Surrogate-model predictions

With ML-r2SCAN+rVV10, we obtain for an orthorhombic Cu3Sn (001)/fcc Pt (100) stack a work of interfacial separation of 3.77 J/m².
With ML-r2SCAN+rVV10, we obtain for a B2 TiRe (100)/cubic SrTiO3 (100) stack (remark: this method failed a lab check: work of separation) a work of interfacial separation of 2.42 J/m².
With ML-r2SCAN+rVV10, we obtain for an orthorhombic TiGe2 (010)/trigonal MgBr2 (0001) stack (remark: this method failed a lab check: work of separation) a work of interfacial separation of 0.22 J/m².
Calculations on a cubic CaO (100)/rhombohedral BaGeF6 (01-12) stack with ML-r2SCAN+rVV10 yield a work of interfacial separation of 0.45 J/m².